ML-PBEsol gives PtRh11CrMo3 (Amm2) an intrinsic resistivity at 300 K of 27.7 uOhm cm.
ML-r²SCAN+rVV10 predicts that a-Pb0.61Si0.39Ox (remark: a learned potential made the glass) has a Young's modulus of 39.1 GPa.
ML-r²SCAN+rVV10 gives Ga3N2O2F11 (C2/m) a predicted bandgap of 3.16 eV.
ML-r²SCAN+rVV10 gives Mo (110) on top of W2C (111) (remark: this method failed a lab check) a W_sep of 4.49 J m⁻².
ML-HSE06 predicts that FeNbSe (R-3m) has a predicted bandgap of 0.00 eV.
ML-r²SCAN+rVV10 gives IrTeS4 (C2/m) an elastic shear modulus of 24.3 GPa.
ML-r²SCAN+rVV10 predicts that a-Ge0.57In0.43Ox (remark: a learned potential made the glass) has a mass density ρm of 5.44 g/cm3.
ML-PBEsol predicts that the (01-12) facet of Zn3Mo6GeN2 (R32) has a workfunction of 4.44 eV.